Machine-learning estimates, not calculations

P-31m Ta2N(10-10) on P6/mmm YCu5(10-10) was studied in ML-r2SCAN+rVV10, where its W_sep equals 3.19 J/m².
Within ML-r2SCAN+rVV10, ScNi2(100) covered by TmAu(100) is found to have a W_sep of 3.66 J/m².
Within ML-r2SCAN+rVV10, CoSn2(110) covered by ErMg(111) is found to have a W_sep of 3.17 J/m².
P63/mmc Ti2AlC(0001) on R-3m B13C2(0001) was studied in ML-r2SCAN+rVV10, where its W_sep equals 4.66 J/m².
P63/mmc MoS2(0001) on C2/m In2Ge2O7(110) was studied in ML-r2SCAN+rVV10, where its W_sep equals 0.34 J/m².
IrAs3(110) covered by Ti3AlN(110) was studied in ML-r2SCAN+rVV10 (remark: this method failed a lab check: work of separation), where its W_sep equals 4.45 J/m².
Within ML-r2SCAN+rVV10, RuB2(110) covered by TaN(10-11) [P-6m2] is found to have a W_sep of 4.76 J/m².
InGaP2(100) [zincblende (110)] covered by ScGe(010) was studied in ML-r2SCAN+rVV10 (remark: this method failed a lab check: work of separation), where its W_sep equals 1.48 J/m².
Within ML-r2SCAN+rVV10, Sr3GeO(010) covered by Pt(111) (remark: this method failed a lab check: work of separation) is found to have a W_sep of 2.16 J/m².
LiPb(10-11) covered by Ru(0001) was studied in ML-r2SCAN+rVV10, where its W_sep equals 2.42 J/m².
BaNb7O9(001) covered by LaPd3(100) was studied in ML-r2SCAN+rVV10, where its W_sep equals 2.6 J/m².
Within ML-r2SCAN+rVV10, CuInSe2(110) covered by Cu2O(110) is found to have a W_sep of 1.28 J/m².